Surrogate-model predictions

Formula & Functional & Work per unit area to separate the interface into two free surfaces [J m⁻²] \\
\hline
tetragonal BaSrTi$_{2}$O$_{6}$(100) [perovskite (110)]/cubic Cu$_{3}$NbS$_{4}$(110) & estimated r2SCAN+rVV10 & 1.2 \\